Estimated by a model fitted to DFT

| crystal | symmetry | case | method | remark | result |
|---|---|---|---|---|---|
| MgO | Fm-3m | P on Mg's site next to Sc on Mg's site | ML-estimated HSE06 | - | binding energy (attraction positive) for P_Mg(-2) + Sc_Mg(0) → P_Mg–Sc_Mg(-2) 1.62 eV |
| 4H-SiC | - | V_C defect next to one In atom in place of a host Si atom | surrogate HSE06 | shallow levels aren't counted | position of the +1/0 level above the VBM 1.86 eV |
| zinc-blende InP | - | nearest-neighbour pair of the Ga_P substitutional defect and an interstitial O atom | ML-HSE06 | - | pair binding energy for a Fermi level at the valence band's top 0.46 eV |
| α-quartz SiO2 | - | Na_i interstitial beside Ca substituting for Si | ML-HSE06 | - | binding energy (positive if they attract) (Fermi level at the conduction band's bottom) 0.63 eV |
| HfO2 | - | Cr interstitial carrying total charge +1, polar orthorhombic | estimated HSE06 | - | activation energy for migration 2.74 eV |
| BeO | P63mc | P migration by the vacancy mechanism, wurtzite, on O's site, paired with a vacancy of O, charge -1 | ML-predicted r2SCAN | - | diffusion barrier 5.06 eV |
| cassiterite (SnO2) | - | Zr substituting for Sn and a single Be atom replacing Sn on neighbouring sites | ML-estimated HSE06 | shallow levels aren't counted | transition level above valence band (+2/+1) 0.21 eV |
| alpha-Al2O3 | R-3c | Fe at a site normally held by Al and B on the Al sublattice on neighbouring sites | ML-predicted HSE06 | shallow levels aren't counted | location of ε(-1/-2) above the valence band edge 7.23 eV |